These notes report only estimates from a machine-learned model of what the named methods would give, not calculations or measurements. Some random noise has been added.

[surrogate r2SCAN meta-GGA] The relaxed work of separation (impurity left on the energetically preferred surface) for the Al₃Sc(111)/tantalum nitride (001) (rock salt type) boundary decorated with S impurities at 4.2e14 cm⁻² (remark: not checked against measurements) is about 0.26 J m⁻².
Surrogate r2SCAN meta-GGA predicts the bulk-to-interface transfer energy (dopant energy at the best interface site minus that in the semiconductor) for an extra Ru atom between lattice sites located at the silicon(111)/Pd₅In₃ boundary (remark: an idealized interface) to be -2.2 eV.
The short answer is that the surrogate r2SCAN meta-GGA segregation energy per dopant atom for a single Nb interstitial located at the silicon(100)/a-In₀.₉P₀.₁O₁.₆ boundary (remark: an idealized interface; a learned potential made the glass) is 0.1 eV.
The predicted interface segregation energy (lowest-energy interface site minus semiconductor bulk site) for interstitial Zr located at the silicon(110)/Mo₃Ge (A15) boundary (remark: an idealized interface), using surrogate r2SCAN meta-GGA, is -2.6 eV.
Applied to gold(001) deposited over 3.8 O atoms per square nanometre on rock salt-type tantalum carbide (001) (remark: not checked against measurements), surrogate r2SCAN meta-GGA gives the film-substrate work of separation (including relaxation, with the impurity remaining on the surface where it is more stable) as about 0.36 J m⁻².
Evaluating the work of separation (relaxed, with the impurity staying on whichever surface gives the lower energy) for a layer of Cu₃Au(111) on a substrate of rock salt-type magnesium oxide (001) with an amount of C equivalent to 0.12 ML sandwiched between them (remark: this method failed a lab check: a work of adhesion's change between two substrates) with surrogate r²SCAN+rVV10 gives about 0.77 J m⁻².
The surrogate HSE06 hybrid DFT number for the defect-pair binding energy of S substituting for Se and a single Mg atom replacing W on neighbouring sites in single-layer tungsten diselenide (remark: all defects neutral) is 1.1 eV.
With surrogate HSE06 hybrid DFT, the binding energy E_b for neutral pair from neutral constituents (isolated defects minus complex) for a substitutional Ni impurity at the Ti site complexed with W at an interstitial site (Ni_{Ti}–Wᵢ) in anatase O₂Ti is about 4.4 eV.
The interfacial work of separation (both surfaces relaxed, impurity retained by the one that binds it more strongly) obtained with surrogate r²SCAN+rVV10 for an overlayer of ruthenium(0001) on rock salt-type magnesium oxide (001) with 13.6 atoms/nm² of H at the buried interface (remark: this method failed a lab check: a work of adhesion's change between two substrates) is about 0.61 J m⁻².
Based on surrogate HSE06 hybrid DFT, the incremental binding energy (separate cluster and interstitial minus the combined complex, all neutral) for diamond-cubic germanium containing a single Nb interstitial attached to the vacancy-dopant cluster InV is estimated at about 2.6 eV.
